Predictions of a model fitted to DFT for real and hypothetical materials (not simulated directly).

ML-HSE06 predicts that monoclinic K4U3Si4O17 (C2/m, #12) has an estimated band gap of 2.11 eV.

ML-HSE06 gives trigonal AgSrI4 (P-31c, #163) an estimated band gap of 0.00 eV.

ML-HSE06 gives SrSbSe (P213) an estimated band gap of 0.85 eV.

ML-HSE06 gives triclinic Sb2TeBr4 (P1, #1) an estimated band gap of 2.30 eV.

ML-HSE06 gives trigonal K3Li2ScF8 (P-3m1, #164) an estimated band gap of 8.87 eV.

ML-HSE06 gives cubic GaAl3Sb4 (P-43m, #215) an estimated band gap of 1.10 eV.

ML-HSE06 predicts that Mo2P2O7 (C2/c) has an estimated band gap of 3.68 eV.

ML-HSE06+D3 gives cubic GaSc (F-43m, #216) an estimated band gap of 0.00 eV.

ML-HSE06+D3 predicts that Cd6PAs3 (Ia-3) has an estimated band gap of 0.28 eV.

ML-HSE06 predicts that orthorhombic InGaTe2 (Pbca, #61) has an estimated band gap of 1.09 eV.

ML-DD-r2SCANH with spin-orbit coupling gives tetragonal SrW2 (I4/mcm, #140) an estimated band gap of 0.11 eV.

ML-HSE06 gives Pd2VC6 (P21/m) an estimated band gap of 0.00 eV.

ML-HSE06 predicts that Ba21OTe6S8F12 (P-31m) has an estimated band gap of 2.72 eV.

ML-HSE06+D3 predicts that triclinic Al(CH4OS2)(CH4PO3S2)(CH5PO3S2)2(OH)2 (P1, #1) has an estimated band gap of 4.24 eV.

ML-DD-RSH-CAM with spin-orbit coupling predicts that triclinic NaLaIn4I8 (P1, #1) has an estimated band gap of 2.90 eV.

ML-HSE06 predicts that orthorhombic Al2Tl3In5B10O30 (Pmma, #51) has an estimated band gap of 3.17 eV.